Estimates from a network trained on simulations for real and hypothetical materials (not first-principles results):

Calculations on Ta4OTe3 [P63/mmc] with ML-r2SCAN yield a modulus of rigidity of 44 GPa. With ML-r2SCAN, we obtain for U₂Ru₃Ge₅ [Ibam, no. 72] an estimated bandgap energy of 0.0 eV. With ML-r2SCAN+rVV10, we obtain for the copper (111)–N-terminated antiperovskite-type Ti₃AlN (111) interface (remark: this method failed a lab check) a work of interfacial separation per unit area of 3.1 J/m^2. Calculations on B₂₂P₃SeS₃ [P3̄m1, no. 164] with ML-r2SCAN, quasi-harmonic to first order yield a mean linear thermal expansion coefficient at 300 K from r2SCAN of 5 ppm/°C. Calculations on Te12H8O2 [P21/c] with ML-r2SCAN+rVV10 yield a CBM effective mass of 0.4 m₀. Calculations on beryllium telluride (001) covered by TaPt₃ with ML-r2SCAN yield an interfacial energy γ of 1.2 J/m^2. Calculations on amorphous SiO₂/HfO₂ with a mixed-oxide dipole layer (50% P, 50% Mg) with ML-r2SCAN (remark: a learned potential made the glass; this method failed a lab check; the HfO2 is largely crystalline) yield a ΔVth of -0.33 V. Calculations on Te(Ge) in AlGeTe [R3̄m, no. 166] with ML-DD-RSH-CAM (remark: further charges may be stable) yield a (-/0) acceptor level above the valence band of 1.0 eV. Calculations on the molybdenum disulfide monolayer/AuIn₂ (111) interface with ML-r2SCAN+rVV10 yield an ideal work of separation (unrelaxed) of 0.5 J/m^2. Calculations on rhombohedral PtTe (0001)/hexagonal aluminum nitride (101̄0) with ML-r2SCAN+rVV10 with HSE06 band edges (remark: this method failed a lab check) yield an electron barrier height of 3.7 eV. Calculations on Co₂FeGa₃ [P4/mmm, no. 123] with ML-r2SCAN yield a bulk modulus K of 154 GPa. Calculations on Sr₃Ir₂In₄ [P1, no. 1] with ML-r2SCAN yield an estimated bandgap energy of 0.0 eV.